Estimated by a model fitted to DFT

estimated DFT-HSE06 run on monoclinic zirconium oxide (P21/c), O_i–P_O pair (remark: shallow levels aren't counted) finished: E_CBM - E(5+/3+) = 3.51 eV
surrogate DFT-HSE06 run on h-boron nitride, F_i–Na_B pair (remark: shallow levels aren't counted) finished: E_CBM - E(+/0) = 4.37 eV
estimated DFT-HSE06 run on corundum (aluminium oxide), O_i–C_O pair (remark: shallow levels aren't counted) finished: E_CBM - E(3+/2+) = 6.11 eV